{"compound": "amorphous Ta56Ti20Zr15Te9 oxide", "method": "ML-r2SCAN+rVV10", "remark": "a learned potential made the glass", "formation energy per atom [eV/atom]": -3.01}